Predictions of a model fitted to DFT for known or invented materials:

Task: estimate the ML-r2SCAN result for tetragonal AuNi₂Co₄In₆Hf₂ (No. 139).
Answer: mean sound speed 2.56 km/s

Q: What does ML-r2SCAN give for orthorhombic InCu₂Mo₂ (No. 65)?
A: The mean sound speed is 2.98 km/s.

Q: What does ML-r2SCAN+rVV10 give for PtRuO3 (P21/m)?
A: The mean sound speed is 3.01 km/s.

Task: estimate the ML-r2SCAN result for tetragonal Y₃FeMn₂ (No. 123).
Answer: mean sound speed 2.70 km/s

Q: What does ML-r2SCAN give for tetragonal Ir₃Sc₂Y (No. 123)?
A: The mean sound speed is 2.60 km/s.

Task: estimate the ML-r2SCAN+rVV10 result for monoclinic ISbO₄ (No. 12).
Answer: mean sound speed 2.46 km/s

Q: What does ML-r2SCAN give for V7Cr2CuW3 (Fm-3m)?
A: The mean sound speed is 3.14 km/s.

Task: estimate the ML-r2SCAN result for hexagonal Zn₂Co₃Ta₂ (No. 185).
Answer: mean sound speed 2.71 km/s

Task: estimate the ML-r2SCAN result for cubic TlPd₃ (No. 221).
Answer: mean sound speed 1.88 km/s

Task: estimate the ML-r2SCAN result for boralsilite (Al₁₆Si₂B₆O₃₇).
Answer: mean sound speed 6.28 km/s

Task: estimate the ML-r2SCAN result for tetragonal Pt₄La₂AsP₃ (No. 115).
Answer: mean sound speed 2.44 km/s

Task: estimate the ML-r2SCAN result for TiCuGa2 (P4/mmm).
Answer: mean sound speed 3.59 km/s

Q: What does ML-r2SCAN give for monoclinic RhLa₃C₄ (No. 12)?
A: The mean sound speed is 2.39 km/s.

Task: estimate the ML-r2SCAN result for Sc2Pt4NSi (Pmmm).
Answer: mean sound speed 2.62 km/s

Task: estimate the ML-r2SCAN result for monoclinic BiCsTe₂S₆ (No. 4).
Answer: mean sound speed 1.58 km/s

Task: estimate the ML-r2SCAN result for rhombohedral GaInPdSr (No. 160).
Answer: mean sound speed 2.21 km/s